amorphous silicon calcium oxynitride (Si0.92Ca0.08O0.092N1.219) by ML-r2SCAN (remark: a learned potential made the glass) → static relative permittivity 9.1
amorphous niobium calcium oxynitride (Nb0.67Ca0.33O1.109N0.597) by ML-r2SCAN (remark: a learned potential made the glass) → static relative permittivity 22.8
amorphous Sn56Zn30Al14 oxide by ML-r2SCAN (remark: a learned potential made the glass) → static relative permittivity 13.9
a-ZrSiOx (Zr:Si = 97:3) by ML-r2SCAN (remark: a learned potential made the glass) → static relative permittivity 23.6